Crystal	Space group	Case	Theory	Result
(10-10) trigonal Ba2H3I surface	No. 164	from the bulk band edges	ML-HSE	ionization potential 4.85 eV
orthorhombic Y3GaO6	No. 36	-	ML-r²SCAN+rVV10	modulus of rigidity (G) 70 GPa
NbV7S14	P-3	-	ML-r²SCAN	compression modulus 60 GPa
FeGe in contact with AlSb (110)	-	-	ML-r²SCAN	interface energy 1.40 J/m2